Estimates, from a fitted model

Columns: ML-estimated modulus of elasticity [GPa]; ML-estimated bulk modulus [GPa]
Nb11.25Pd1.75, 159, 190
Al1.94Au2.06 (Pm-3m), 103, 120
Er2Eu2Lu2O21Si6, 175, 150
Bi2Te2O7, 65, 50
Ni2PdV, 238, 190
Ca5In, 28.8, 24
Mn0.28Nb0.72B2, 502, 270
Cr5Mo6, 298, 210